A fitted model's guesses.

ML-HSE06 predicts that a (010) slab of InAlTe3 (Cc, no. 9) (from the bulk band edges) has an ionization potential (IP) of 5.41 eV. ML-HSE06 predicts that a (10-1) slab of Sc7AlO12 (P-1, no. 2) (from the bulk band edges) has an ionization potential (IP) of 6.82 eV. ML-r2SCAN gives a (310) slab of ScGe3N5 (I4/m, no. 87) (from the bulk band edges) an ionization potential (IP) of 5.83 eV. ML-r2SCAN predicts that a (001) slab of CsLi2BS3 (Pnma, no. 62) (from the bulk band edges) has an ionization potential (IP) of 4.49 eV. ML-r2SCAN gives the (11-20) surface of Ba3AcIrO6 (R-3c) (from the bulk band edges) an ionization potential (IP) of 2.08 eV. ML-HSE06 gives the (110) surface of C22H16Cl2CuN8O8 (P-1) (from the bulk band edges) an ionization potential (IP) of 6.96 eV. ML-HSE06 gives a (11-26) slab of AgPdF3 (R-3c, no. 167) (from the bulk band edges) an ionization potential (IP) of 7.37 eV. ML-HSE06 predicts that a (20-3) slab of Fe2VO3(PO4) (Cm, no. 8) (from the bulk band edges) has an ionization potential (IP) of 6.53 eV.